# Values estimated by a neural network for possibly hypothetical materials (not calculations)

[ML-r2SCAN meta-GGA] VPt5B [P4/mmm]: imaginary part of the dielectric function at 633 nm = 36.7
[ML-r2SCAN shifted to the HSE06 gap] K2BaUO5 [Immm]: Δn at 589 nm = 0.056
[ML-HSE06 hybrid DFT] Zn2GdPN4 [I-42m]: predicted minimum direct energy gap = 3.81 eV
[ML-r2SCAN meta-GGA] Ti3Fe4Se2Sb2 [I-42m]: polaron mass for holes = 1.88 m₀